Properties predicted by machine learning for known or invented materials (not calculations)

Na2BeSiS4 (I4cm); ML-r2SCAN+rVV10 shifted to the HSE06 gap; estimated absorption threshold measured from the band-gap energy 0.53 eV
CsGe3As3 (Pnma); ML-r2SCAN+rVV10 shifted to the HSE06 gap; estimated absorption threshold measured from the band-gap energy 0.24 eV
Y3Ag3SnS8 (R-3m); ML-r2SCAN shifted to the HSE06 gap; estimated absorption threshold measured from the band-gap energy 0.59 eV
ordered MgGa2Te1.5Se1.5S (P2); ML-r2SCAN shifted to the HSE06 gap; estimated absorption threshold measured from the band-gap energy 0.19 eV
Ba3Sb2 (Ia-3); ML-r2SCAN+rVV10 shifted to the HSE06 gap; estimated absorption threshold measured from the band-gap energy 0.23 eV
ordered BaHf0.125Zr0.875O3 (Pm-3m); ML-r2SCAN shifted to the HSE06 gap; estimated absorption threshold measured from the band-gap energy 0.28 eV
Ba3P2 (Ia-3); ML-r2SCAN shifted to the HSE06 gap; estimated absorption threshold measured from the band-gap energy 0.32 eV
Rb2LiCl3 (Cmcm); ML-r2SCAN shifted to the HSE06 gap + spin-orbit coupling; estimated absorption threshold measured from the band-gap energy 0.12 eV
Ce4S2ClF7 (Cmmm); ML-r2SCAN+U shifted to the HSE06 gap; estimated absorption threshold measured from the band-gap energy 0.08 eV
C12H19La3O5 (C2); ML-r2SCAN+rVV10 shifted to the HSE06 gap; estimated absorption threshold measured from the band-gap energy 0.10 eV
Na2Gd2AsPS8 (P2/m); ML-r2SCAN shifted to the HSE06 gap; estimated absorption threshold measured from the band-gap energy 0.18 eV
Fr2KPaSe4 (P2/m); ML-r2SCAN+rVV10 shifted to the HSE06 gap; estimated absorption threshold measured from the band-gap energy 0.38 eV
AgBi3O2(VO4)2 (P1); ML-r2SCAN shifted to the HSE06 gap + spin-orbit coupling; estimated absorption threshold measured from the band-gap energy 0.16 eV
La(SH)2Cl (P21/m); ML-r2SCAN shifted to the HSE06 gap; estimated absorption threshold measured from the band-gap energy 0.47 eV
RbMgNpF7 (P2/m); ML-r2SCAN shifted to the HSE06 gap; estimated absorption threshold measured from the band-gap energy 0.76 eV
Al5As3Se3 (Cm); ML-r2SCAN+rVV10 shifted to the HSE06 gap; estimated absorption threshold measured from the band-gap energy 0.96 eV